Surrogate-model predictions

ML-estimated r²SCAN+rVV10 run on HoHg(111) (Pm-3m)/In(101) (I4/mmm) interface finished: W_sep = 2.04 J m⁻²
ML-estimated r²SCAN+rVV10 run on P4/mmm TiAlN2(001) [rock salt (100)] on P-421c Pd4S(110) finished: W_sep = 3.19 J m⁻²
ML-estimated r²SCAN+rVV10 run on Co2Si(001) (Pnma)/RbYS2(11-20) (R-3m) interface (remark: this method failed a lab check: work of separation) finished: W_sep = 1.23 J m⁻²
ML-estimated r²SCAN+rVV10 run on Pa(110) (I4/mmm)/Zr3O(0001) (R-3c) interface finished: W_sep = 3.71 J m⁻²
ML-estimated r²SCAN+rVV10 run on Ti(10-11) (P6_3/mmc)/LaRhO3(110) (Pnma) interface (remark: this method failed a lab check: work of separation) finished: W_sep = 5.55 J m⁻²
ML-estimated r²SCAN+rVV10 run on F-43m CdTe(110) on F-43m SiC(110) finished: W_sep = 0.96 J m⁻²
ML-estimated r²SCAN+rVV10 run on Ti3O(0001) (P-31c)/Ti3InN(111) (Pm-3m) interface finished: W_sep = 4.88 J m⁻²
ML-estimated r²SCAN+rVV10 run on Ta2Se(001) (P4/nmm)/RuAl2(001) (Fddd) interface (remark: this method failed a lab check: work of separation) finished: W_sep = 0.77 J m⁻²
ML-estimated r²SCAN+rVV10 run on Mo5Ge3(110) (I4/mcm)/TaRuSb(110) (F-43m) interface (remark: this method failed a lab check: work of separation) finished: W_sep = 3.33 J m⁻²
ML-estimated r²SCAN+rVV10 run on TbZn(100) (Pm-3m)/Gd2Sn2O7(110) (Fd-3m) interface (remark: this method failed a lab check: work of separation) finished: W_sep = 2.51 J m⁻²
ML-estimated r²SCAN+rVV10 run on Mo3Ga(100) (Pm-3n)/ScTaO4(010) (P2/c) interface (remark: this method failed a lab check: work of separation) finished: W_sep = 1.82 J m⁻²
ML-estimated r²SCAN+rVV10 run on Y5Ge3(10-10) (P6_3/mcm)/BaPbO3(100) (Imma) interface (remark: this method failed a lab check: work of separation) finished: W_sep = 5.78 J m⁻²
ML-estimated r²SCAN+rVV10 run on TiRu(110) (Pm-3m)/V2C(110) (Pbcn) interface finished: W_sep = 4.55 J m⁻²
ML-estimated r²SCAN+rVV10 run on Pnma PtSi(011) on I4/mmm SnF4(001) (remark: this method failed a lab check: work of separation) finished: W_sep = 1.12 J m⁻²
ML-estimated r²SCAN+rVV10 run on Fe(110) on top of Li2SiO3(100) (remark: this method failed a lab check: a work of adhesion's change between two substrates) finished: W_sep = 0.73 J m⁻²
ML-estimated r²SCAN+rVV10 run on Ni3Sn4(20-1) (C2/m)/K3OI(100) (Pm-3m) interface (remark: this method failed a lab check: work of separation) finished: W_sep = 1.33 J m⁻²
ML-estimated r²SCAN+rVV10 run on MnAs(10-10) (P6_3/mmc)/PtCoO2(0001) (R-3m) interface finished: W_sep = 3.85 J m⁻²